* Eu on top of O-terminated diamond(110): ML-DFT (r2SCAN) specific interfacial energy -3.0 J/m^2
* PtSn4 on top of ZnO(0001): ML-DFT (r2SCAN) specific interfacial energy 0.9 J/m^2
* NbRh3 on top of β-Ga2O3(-201): ML-DFT (r2SCAN) specific interfacial energy 1.7 J/m^2
* ZrNi2Ga on top of 3C-SiC(110): ML-DFT (r2SCAN) specific interfacial energy 1.7 J/m^2
* BaGe6 on top of GaN(0001): ML-DFT (r2SCAN) specific interfacial energy 1.1 J/m^2
* CoSn2 on top of BeTe(001): ML-DFT (r2SCAN) specific interfacial energy 0.6 J/m^2
* Na on top of diamond(111): ML-DFT (r2SCAN) specific interfacial energy 3.9 J/m^2
* NbCr2 on top of Si(111), with interfacial Ge: ML-DFT (r2SCAN) specific interfacial energy 0.4 J/m^2
* ErGa3 on top of BeTe(001): ML-DFT (r2SCAN) specific interfacial energy -0.1 J/m^2
* Zn on top of AlAs(001): ML-DFT (r2SCAN) specific interfacial energy 0.7 J/m^2
* HfC on top of CdSe(000-1): ML-DFT (r2SCAN) specific interfacial energy 0.1 J/m^2
* Co2Si on top of CdTe(110): ML-DFT (r2SCAN) specific interfacial energy 1.6 J/m^2